{"compound": "Sr2Pd2Sn", "space_group": "No. 43", "system": "neutral Pd monovacancy (VPd), Pd-rich", "method": "ML-DFT-r2SCAN", "E_form [eV]": 1.41}
{"compound": "TeAs6O12", "space_group": "No. 148", "method": "ML-DFT-r2SCAN", "predicted band gap [eV]": 3.23}
{"compound": "amorphous GaAsSbS (atomic ratio Ga:As:Sb:S = 8:46:12:34)", "method": "ML-r2SCAN with HSE06's shift", "remark": "a learned potential made the glass; this method failed a lab check", "predicted Tauc gap energy ET [eV]": 1.02}
{"compound": "La2ZnF8", "space_group": "No. 119", "method": "ML-r2SCAN+U", "remark": "without LO-TO splitting", "highest optical phonon frequency at Γ [1/cm]": 486}